Properties predicted by machine learning for real and hypothetical materials.

Within ML-r²SCAN+rVV10, Ta₂Ni (110) on a Th₃P₄ (110) substrate is found to have a shortest distance across of 2.38 Å.
Within ML-r2SCAN, tetragonal SrAuSc₃ (I4mm) is found to have an elastic constant (C66) of 28.4 GPa.
Within ML-r2SCAN, orthorhombic MgCu₂Pd (Cmcm) is found to have a cohesive energy of 3.66 eV/atom.
Within ML-r2SCAN, monoclinic CoSi₂P₃ (Cc) is found to have an electron Frohlich coupling of 0.113.